Mn2AlB2N2 (P3m1, no. 156) by ML-DFT (r2SCAN) → maximum phonon frequency 1039 cm^-1
Sc3Co2Al (P4/mmm, no. 123) by ML-DFT (r2SCAN) → lowest Drude plasma frequency 2.75 eV